Estimated by a model fitted to DFT

formula; space group; case; method; result
GaN (gallium nitride); -; nearest-neighbor C_Ga–Ca_Ga pair; ML-predicted hybrid DFT (HSE06); association energy for neutral pair from neutral constituents (energy cost of separating the pair) 3.88 eV
monoclinic HfO2; P21/c; In on Hf's site next to Y on Hf's site; ML-hybrid DFT (HSE06); association energy for neutral pair from neutral constituents (energy cost of separating the pair) 1.06 eV
ZnO (zinc oxide); -; nearest-neighbor Fe_Zn–La_Zn pair; ML-hybrid DFT (HSE06); association energy for Fe_Zn (q = +1) + La_Zn (q = +1) → (Fe_Zn-La_Zn) (q = +2) (energy cost of separating the pair) -0.29 eV
4H-SiC; -; nearest-neighbor Al_Si–Sb_C pair; ML-hybrid DFT (HSE06); association energy for Al_Si (q = 0) + Sb_C (q = +2) → (Al_Si-Sb_C) (q = +2) (energy cost of separating the pair) 1.28 eV
alpha-Al₂O₃; R3̄c, rhombohedral; nearest-neighbor Va_O–Niᵢ pair; ML-estimated hybrid DFT (HSE06); association energy for Va_O (q = +2) + Niᵢ (q = +3) → (Va_O-Niᵢ) (q = +5) (energy cost of separating the pair) -2.03 eV
beta-Ga₂O₃; -; nearest-neighbor Mo_Ga–Va_Ga pair; estimated hybrid DFT (HSE06); association energy for Mo_Ga (q = +2) + Va_Ga (q = 0) → (Mo_Ga-Va_Ga) (q = +2) (energy cost of separating the pair) 1.69 eV
alpha-quartz SiO2; P3221; Hf on Si's site next to interstitial N; ML-predicted hybrid DFT (HSE06); association energy for Hf_Si (q = 0) + Nᵢ (q = -1) → (Hf_Si-Nᵢ) (q = -1) (energy cost of separating the pair) 0.61 eV
cubic BAs; F4̄3m, cubic; nearest-neighbor Ga_B–Si_B pair; ML-estimated hybrid DFT (HSE06); association energy for Ga_B (q = 0) + Si_B (q = +1) → (Ga_B-Si_B) (q = +1) (energy cost of separating the pair) -0.04 eV
diamond-cubic Ge; Fd-3m; Co on Ge's site next to S on Ge's site; ML-estimated hybrid DFT (HSE06); association energy for neutral pair from neutral constituents (energy cost of separating the pair) 1.05 eV
AlN (aluminum nitride); -; nearest-neighbor Ag_Al–Mn_Al pair; estimated hybrid DFT (HSE06); association energy for p-type limit, EF = Ev (energy cost of separating the pair) -0.03 eV
rhombohedral LaAlO₃; R3̄c, rhombohedral; nearest-neighbor Sn_La–Niᵢ pair; ML-estimated hybrid DFT (HSE06); association energy for p-type limit, EF = Ev (energy cost of separating the pair) 0.3 eV
GaAs (gallium arsenide); -; nearest-neighbor Ge_Ga–Mg_Ga pair; ML-estimated hybrid DFT (HSE06); association energy for neutral pair from neutral constituents (energy cost of separating the pair) 1.64 eV